Predictions of a model fitted to DFT for real and hypothetical materials (not first-principles results)

Calculations on KVBr6 (space group I-4) with ML-r²SCAN+rVV10 yield a shear modulus μ of 5.3 GPa.
With ML-r²SCAN+rVV10, we obtain for P21/m Bi2In4S9(001) on I4/mmm Sr3Ti2O7(001) (remark: this method failed a lab check) a work of separation per unit area of 0.85 J m⁻².
Calculations on the (10-1) surface plane of CdIn3GaBi8 (space group C2/m) with ML-r²SCAN+rVV10 yield a WF of 4.11 eV.
Calculations on Ba2ZrSe4 (space group P42/ncm) with ML-r2SCAN yield a formation energy from the elements of -2.03 eV per atom.